Rough figures, taken from calculations and perturbed at random

When Ga at a site normally held by Al and substitutional Mg on the Al site on neighbouring sites in wurtzite AlN [P63mc] is calculated with approximate HSE06, the charge-neutral pair binding energy is -0.47 eV.